{"compound": "melt-quenched amorphous Mg₀.₅₆Si₀.₄₄O₁.₄₄", "method": "ML-r²SCAN with HSE06's shift", "remark": "a learned potential made the glass; this method failed a lab check", "estimated Tauc band gap [eV]": 5.68}
{"compound": "monoclinic silicon monoxide (SiO)", "space_group": "P2₁, No. 4", "method": "ML-r2SCAN meta-GGA", "formation energy per atom [eV atom⁻¹]": -2.09}
{"compound": "CoAl(110)/MgO(110) interface", "method": "ML-r²SCAN+rVV10 with HSE06 band edges", "ΦBn [eV]": 2.89}
{"compound": "rhombohedral Mn₃Co₃Al₂(0001) surface", "space_group": "R3m, No. 160", "method": "an ML model of the study of adsorption in HSE06+D4 (starting from r²SCAN's structures)", "adsorption energy of hydrogen from HSE06 with the D4 dispersion correction [eV]": -0.78}